Crystal; Space group; System; Functional; Remark; Result
amorphous Al–Si–Y–O (29.3 at.% Al, 6.9 at.% Si, 2.3 at.% Y and 61.4 at.% O); -; -; ML-DFT-r2SCAN; a learned potential made the glass; formation energy per atom -3.13 eV per atom
amorphous Si44Ta39Mg14Ti3 oxide; -; -; ML-DFT-r2SCAN; a learned potential made the glass; estimated gap with tail states 3.66 eV
Zr2U3PN7; R-3m; neutral P vacancy, P-rich; ML-DFT-r2SCAN; -; formation enthalpy 2.43 eV
orthorhombic TlF(001) with an orthorhombic Ni2Si(101) overlayer, fit 2; -; -; ML-r2SCAN+rVV10; this method failed a lab check; separation work 0.99 J/m2
amorphous AsSbS (atomic ratio As:Sb:S = 27:36:37); -; -; ML-r2SCAN+rVV10; a learned potential made the glass; formation energy per atom -0.04 eV per atom
Ti3Fe9Ge4; #221; (221) face; ML-RPBE; -; DFT (RPBE) adsorption energy for H* -0.88 eV
double perovskite Ba2MgTeO6; -; (311) face; ML-DFT-r2SCAN; -; E_surf 1.27 J/m2
SrFe4; #87; -; ML-DFT-r2SCAN; -; estimated band gap 0.00 eV
GeO2; P42/mnm; N on O's site; ML-DFT-HSE06; further charges may be stable; acceptor level (0/1−) above E_v 2.25 eV
rhombohedral ZnTiO3(0001) on top of orthorhombic BaSiO3(001); -; -; ML-r2SCAN+rVV10 with HSE06 band edges; -; band offset VBM(ZnTiO3) − VBM(BaSiO3) 0.21 eV
Ba2HfVS6; #225; (100) face; ML-RPBE; -; DFT (RPBE) adsorption energy for S* 0.32 eV
largely disordered Lu3Ti–amorphous ZrO2 interface; -; -; ML-DFT-r2SCAN; a learned potential made the glass; unrelaxed work of separation 5.30 J/m2
SiTe2Pd3Se3O3; #2; -; ML-r2SCAN+rVV10; without LO-TO splitting; ω_max(Γ) 1069 1/cm
I4/mmm Pt2Si(112) on I-42d MgSnAs2(110); -; -; ML-r2SCAN+rVV10 with HSE06 band edges; this method failed a lab check; n-type Schottky barrier height 0.30 eV
Rh; Fm-3m; dilute Ag solute; ML-DFT-r2SCAN; -; solution energy relative to the elemental solute 1.13 eV
SnBiO(PO4); #12; -; ML-DFT-r2SCAN; -; CBM effective mass 0.76 m0
Ta6W5Cr; C2/c; -; ML-DFT-r2SCAN; -; estimated band gap 0.00 eV
DyAs; #225; neutral Dy vacancy, Dy-rich limit; ML-DFT-r2SCAN; -; formation enthalpy 6.97 eV
amorphous Al57Mg19Si12Co12 oxynitride with 15% N; -; -; ML-r2SCAN with HSE06's shift; "a learned potential made the glass; this method failed a lab check"; estimated Tauc gap energy E_T 4.42 eV
Mg2In6Ga; C2/m; (40-3) surface; ML-DFT-r2SCAN; -; E_surf 0.44 J/m2
Rh(001) deposited on Ti-terminated 211 MAX-structured Ti2SC(0001); -; -; ML-r2SCAN+rVV10; this method failed a lab check; ideal work of separation (W_sep) 5.93 J/m2
ZnCdSe (56.25% Zn)/Cd0.5625Mg0.4375S0.9375Te0.0625 interface, pseudomorphic on InP(110); -; -; ML-HSE06 + spin-orbit coupling; this method failed a lab check; band offset VBM(Zn0.5625Cd0.4375Se) − VBM(Cd0.5625Mg0.4375S0.9375Te0.0625) 0.45 eV
V4Ru3Ge; Pmmm; -; ML-DFT-r2SCAN; -; E_f -0.31 eV per atom
YCu4Pt; F-43m; -; ML-DFT-r2SCAN; -; E_f -0.41 eV per atom
Ba2SrIr3O12; Cm; -; ML-DFT-HSE06; -; estimated band gap 0.45 eV
Bi3AsO6; #43; -; ML-r2SCAN+D4; -; rigidity modulus 21.0 GPa
amorphous CoMgP (atomic ratio Co:Mg:P = 79:7:14); -; -; ML-DFT-r2SCAN; a learned potential made the glass; mass density 7.67 g/cm3
Sr2GeO4; Fddd; F on O's site; ML-r2SCAN with HSE06 band edges; further charges may be stable; acceptor level (0/1−) above E_v 3.92 eV
Be2HfO4; #15; -; ML-DFT-r2SCAN; -; bulk modulus B 199 GPa
Gd4B2Mo4SO17; #173; -; ML-TASK; -; estimated band gap 1.26 eV
YNb2Ni9; #166; (10-14) face; ML-DFT-r2SCAN; -; E_vac − E_F 4.08 eV
CrPt9In2; #123; -; ML-DFT-r2SCAN; -; ω_p 3.60 eV